Rough figures, taken from calculations and perturbed at random

## o-hafnium oxide [Pca21, #29], H at an interstitial site neighboring substitutional N on the O site
approximate DFT-HSE06 results
trap level E_t − E_v (4+/2+): 1.16 eV

## ordered Hf0.5Zr0.5O2 [Pc, #7], substitutional Ti on the Hf site neighboring substitutional Al on the Zr site, ordered alloy structure
approximate DFT-HSE06 results
remark: the host may rearrange around Al_Zr–Ti_Hf(+1); the host may rearrange around Al_Zr–Ti_Hf(+2)
trap level E_t − E_v (2+/1+): 0.63 eV

## baddeleyite (zirconia), substitutional Cl on the O site
approximate DFT-HSE06 results
trap level E_t − E_v (0/1-): 5.53 eV

## wurtzite gallium nitride [P63mc, #186], substitutional P on the N site neighboring substitutional In on the Ga site
approximate DFT-HSE06 results
trap level E_t − E_v (2+/1+): -0.05 eV

## rhombohedral LaAlO3 [R-3c], Mg on Al's site
approximate DFT-HSE06 results
trap level E_t − E_v (1+/0): -0.15 eV

## sapphire (alumina), Cu at an interstitial site neighboring substitutional C on the O site
approximate DFT-HSE06 results
remark: C_O–Cu_i(+8) may not be converged; C_O–Cu_i(+7) may not be converged; the host may rearrange around C_O–Cu_i(+7); a level of C_O–Cu_i may be missing
trap level E_t − E_v (8+/7+): -0.15 eV